Predictions of a model fitted to DFT

ML-r²SCAN predicts that Co–Zr–B metallic glass (52 at.% Co, 20 at.% Zr and 28 at.% B) (remark: a learned potential made the glass; the modulus is about 15% above a fully relaxed glass's) has a Young's modulus of 175 GPa.
ML-r²SCAN gives tetragonal Ga4 Mg3 Rh1 Sr2 [P-4m2] a plasma frequency of 4.58 eV.
ML-r²SCAN gives orthorhombic Cu1 O2 Tl1 [Cmcm] an electron effective mass of 0.75 m_e.
ML-r²SCAN predicts that RbInFeO3F3 [P-1] has a bulk modulus of 39.3 GPa.
ML-r²SCAN predicts that orthorhombic O3 Pb1 Sn1 [Ima2] has a hole mass of 1.75 m_e.
ML-r2SCAN+rVV10 with HSE06 band edges predicts that monolayer Bi2Se3 on NiAl(110) (remark: this method failed a lab check) has an electron barrier of -0.71 eV.
ML-r²SCAN gives crystalline NbTaN2 on an amorphous HfO2 substrate (remark: a learned potential made the glass; this method failed a lab check) an effective work function of 4.49 eV.
ML-r2SCAN+rVV10 predicts that a-Ti–Sb–Te (36 at.% Ti, 5 at.% Sb and 59 at.% Te) (remark: a learned potential made the glass) has a Young's modulus of 37.1 GPa.
ML-HSE06 + spin-orbit coupling predicts that a ZnSe0.25Te0.75/MgS0.5Se0.25Te0.25 heterostructure on In0.625Al0.375As(001) (remark: this method failed a lab check) has an electron barrier from the first layer into the second of 0.09 eV.
ML-r2SCAN+rVV10 with HSE06 band edges predicts that cubic AlSb (111)A with a trigonal MgBr2 (0001) overlayer, lattice match 2 has a valence offset (film less substrate) of -3.65 eV.
ML-r²SCAN predicts that orthorhombic Fe4 Ni1 Te4 [Pmm2] has a shear modulus of 17.1 GPa.
ML-r²SCAN gives trigonal As1 Pt3 Te5 [P31m] a resistivity at 300 K of 37.7 μΩ cm.
ML-r2SCAN+rVV10 with HSE06 band edges gives Pnma BeAl2O4(100) on P21 Te2O5(100) a valence offset (film less substrate) of 0.38 eV.
ML-r2SCAN+rVV10 predicts that the (114) surface plane of tetragonal C1 Ge8 La6 N8 Te2 [P-4m2] has a surface energy of 0.88 J/m2.
ML-r²SCAN predicts that crystalline WTiN2 on an amorphous ZrO2 substrate (remark: a learned potential made the glass) has a unrelaxed work of separation of 2.46 J/m².
ML-r²SCAN gives the a-SiO2/a-HfO2 heterostructure with a ternary oxide interlayer of 50 cation% Ga and 50 cation% Lu (remark: a learned potential made the glass; this method failed a lab check; the HfO2 is largely crystalline) a threshold shift of -0.078 V.
ML-r2SCAN+rVV10 predicts that tetragonal Au1 Cu2 Se4 Si1 [I-4] has an estimated band gap of 0.00 eV.
ML-r2SCAN+rVV10 gives tetragonal Np1 Pt1 Se1 [P4/nmm] a shear modulus of 34.9 GPa.
ML-r2SCAN+rVV10 and HSE06 gives triclinic Ag1 Ba3 Br30 Cs9 Ge6 Sn1 [P-1] an electronic permittivity of 3.91.
ML-r2SCAN+rVV10 gives tetragonal Mg4 S1 Se2 Te1 [P-4m2] a bulk modulus of 49.1 GPa.
ML-r²SCAN predicts that Sr2PbRuO6 [P1] has a hole mass of 1.91 m_e.
ML-r²SCAN gives the (101) surface plane of monoclinic Ca1 In1 Mo1 Na1 O6 [P2_1] a surface energy of 1.05 J/m2.
ML-r2SCAN+rVV10 gives tetragonal CuAl2 (211) deposited on tetragonal HfO2 (001), lattice match 3 (remark: this method failed a lab check) a work of separation of 1.25 J/m².
ML-RPBE gives the (001) surface of CaAl2GaHg2Pd6 [P4/mmm] an adsorption energy of S by RPBE of -0.21 eV.
ML-r²SCAN predicts that a neutral Co vacancy in GeCo4Al3 [P4/mmm] (Co-rich) has a formation energy of 0.72 eV.
ML-r2SCAN on a learned potential's paths predicts that oxygen vacancy diffusion in tetragonal Ca7 O24 Sr1 Ti8 [I4mm] (ion charge: -2, path: the easiest) has a migration barrier of 0.61 eV.
ML-r2SCAN+U and HSE06 gives monoclinic Mo1 O5 V1 [Cm] a static dielectric constant of 19.3.
ML-r2SCAN+rVV10 predicts that trigonal Ge1 Hf1 I6 [P-31c] has a formation energy of -0.77 eV/atom.
ML-RPBE predicts that the (110) surface plane of zinc-blende MgTe has an adsorption energy of CO by RPBE of -0.31 eV.
ML-HSE06 predicts that Ta5H5Se6S4 [P21] has an estimated band gap of 1.75 eV.
ML-r2SCAN+rVV10 predicts that bilayer HfNBr (group 59) (remark: this method failed a lab check) has a work of separation of 0.254 J/m².
ML-r2SCAN+rVV10 with HSE06 band edges gives rhombohedral Al4C3 (0001) with a rhombohedral Al2O3 (01-12) overlayer a valence offset (film less substrate) of -3.36 eV.